Estimates for ideal, clean interfaces

Task: estimate the ML-estimated r2SCAN+rVV10 result for Fm-3m Co2FeSi(110) on I-42d AgGaS2(101) (remark: this method failed a lab check: work of separation).
Answer: ideal work of separation (W$_{sep}$) 1.71 J m-2

Q: What does ML-estimated r2SCAN+rVV10 give for monoclinic Ba$_2$TiO$_4$(10$\bar{1}$) covered by cubic SrN$_2$O$_6$(110)?
A: The ideal work of separation (W$_{sep}$) is 0.81 J m-2.

Q: What does ML-estimated r2SCAN+rVV10 give for cubic KBr(100) covered by tetragonal InBi(001) (remark: this method failed a lab check: work of separation)?
A: The ideal work of separation (W$_{sep}$) is 0.25 J m-2.

Task: estimate the ML-estimated r2SCAN+rVV10 result for the interface between Be(0001) and RuO$_2$(110) (rutile structure) (remark: this method has passed no lab check, and failed one on pairs that react).
Answer: separation work 3.87 J m-2

Q: What does ML-estimated r2SCAN+rVV10 give for rhombohedral KErS$_2$(10$\bar{1}$4) covered by cubic InP(110)?
A: The ideal work of separation (W$_{sep}$) is 0.61 J m-2.

Q: What does ML-estimated r2SCAN+rVV10 give for P63/mmc WS2(0001) on P-4m2 Si3Ge(210) [diamond structure (310)]?
A: The ideal work of separation (W$_{sep}$) is 0.45 J m-2.

Q: What does ML-estimated r2SCAN+rVV10 give for Fm-3m TiN(100) on R-3m NaRhO2(10-14) (remark: this method failed a lab check: work of separation)?
A: The ideal work of separation (W$_{sep}$) is 2.99 J m-2.

Q: What does ML-estimated r2SCAN+rVV10 give for cubic LaRh$_2$(110) covered by D03 LaMg$_3$(100)?
A: The ideal work of separation (W$_{sep}$) is 2.78 J m-2.

Q: What does ML-estimated r2SCAN+rVV10 give for cubic Rb$_2$TeCl$_6$(100) covered by cubic Sc$_4$C$_3$(100)?
A: The ideal work of separation (W$_{sep}$) is 0.87 J m-2.

Q: What does ML-estimated r2SCAN+rVV10 give for tetragonal SrGa$_4$(103) covered by FeB-type TiB(210)?
A: The ideal work of separation (W$_{sep}$) is 2.38 J m-2.

Task: estimate the ML-estimated r2SCAN+rVV10 result for antifluorite K$_2$Te(111) covered by cubic LaPb$_3$(100) (remark: this method failed a lab check: work of separation).
Answer: ideal work of separation (W$_{sep}$) 0.39 J m-2

Task: estimate the ML-estimated r2SCAN+rVV10 result for hexagonal SrAgP(10$\bar{1}$0) covered by rhombohedral KErTe$_2$(10$\bar{1}$1).
Answer: ideal work of separation (W$_{sep}$) 0.75 J m-2

Q: What does ML-estimated r2SCAN+rVV10 give for trigonal La$_2$O$_2$S(01$\bar{1}$1) covered by C49 HfGe$_2$(010) (remark: this method failed a lab check: work of separation)?
A: The ideal work of separation (W$_{sep}$) is 0.99 J m-2.

Task: estimate the ML-estimated r2SCAN+rVV10 result for B1 MgO(100) covered by B32 LiGa(100) (remark: this method failed a lab check: work of separation).
Answer: ideal work of separation (W$_{sep}$) 0.7 J m-2

Q: What does ML-estimated r2SCAN+rVV10 give for tetragonal Ta$_5$Si$_3$(110) covered by delafossite PtCoO$_2$(0001)?
A: The ideal work of separation (W$_{sep}$) is 7.05 J m-2.

Q: What does ML-estimated r2SCAN+rVV10 give for zinc-blende AgI(100) covered by body-centered cubic Ta(100) (remark: this method failed a lab check: work of separation)?
A: The ideal work of separation (W$_{sep}$) is 1.8 J m-2.